Surrogate-model predictions for real and hypothetical materials

Calculations on BaTi4Te8 in R-3m with ML-r2SCAN+rVV10 yield a plasma frequency ωp of 1.74 eV.
Calculations on SrNiIn4 in Cmcm with ML-r2SCAN meta-GGA yield a plasma frequency ωp of 4.88 eV.
With ML-r2SCAN meta-GGA, we obtain for Mg2HgCd in Fm-3m a plasma frequency ωp of 8.54 eV.
With ML-r2SCAN meta-GGA, we obtain for CaNbFe in Cmcm a plasma frequency ωp of 2.74 eV.
With ML-r2SCAN meta-GGA, we obtain for Sc6Fe5Ag in Immm a plasma frequency ωp of 3.81 eV.
Calculations on Ca4AgIn12 in R32 with ML-r2SCAN meta-GGA yield a plasma frequency ωp of 4.16 eV.
Calculations on Ca5Pd4 in C2/m with ML-r2SCAN, from the Fermi surface yield an average Drude plasma frequency of 3.28 eV.
With ML-r2SCAN meta-GGA, we obtain for Sc2Ti3Co5SiB6 in Cmmm a plasma frequency ωp of 2.72 eV.
With ML-r2SCAN meta-GGA, we obtain for Y3Mg10Al2Ga3Sn2 in R3m a plasma frequency ωp of 2.76 eV.
Calculations on Sr16Zr16Ni7Sn32Pd in I4/mmm with ML-r2SCAN meta-GGA yield a plasma frequency ωp of 1.88 eV.
Calculations on CaCu9Si2 in I41/amd with ML-r2SCAN meta-GGA yield a plasma frequency ωp of 4.07 eV.
Calculations on V2CoPt2 in C2/m with ML-r2SCAN meta-GGA yield a plasma frequency ωp of 2.77 eV.
Calculations on Cu5In2 in Cccm with ML-r2SCAN meta-GGA yield a plasma frequency ωp of 7.25 eV.
Calculations on CrNi9Sn2 in P4/mmm with ML-r2SCAN meta-GGA yield a plasma frequency ωp of 2.26 eV.
With ML-r2SCAN meta-GGA, we obtain for Mg5Al6Sb in Immm a plasma frequency ωp of 7.18 eV.
With ML-r2SCAN meta-GGA, we obtain for Mg2Ga3Fe2SiGe in I-42d a plasma frequency ωp of 2.15 eV.
With ML-r2SCAN meta-GGA, we obtain for Fe9GaGe2 in P63/mmc a plasma frequency ωp of 4.37 eV.
With ML-r2SCAN meta-GGA, we obtain for Fe2NiRh in I4/mmm a plasma frequency ωp of 5.89 eV.
With ML-r2SCAN meta-GGA, we obtain for Sc16Ni2P18Ir21Rh2 in R-3m a plasma frequency ωp of 2.25 eV.
Calculations on Mn13Ge3 in P4/mmm with ML-r2SCAN meta-GGA yield a plasma frequency ωp of 3.01 eV.
Calculations on Ni3Ga in Pm-3m with ML-r2SCAN meta-GGA yield a plasma frequency ωp of 4.32 eV.
Calculations on La3Cu6Rh2Pt in C2 with ML-r2SCAN meta-GGA yield a plasma frequency ωp of 2.85 eV.
Calculations on MnFePd3 in C2/m with ML-r2SCAN meta-GGA yield a plasma frequency ωp of 3.37 eV.
With ML-r2SCAN meta-GGA, we obtain for La6Cu8P8N3 in C2/c a plasma frequency ωp of 1.79 eV.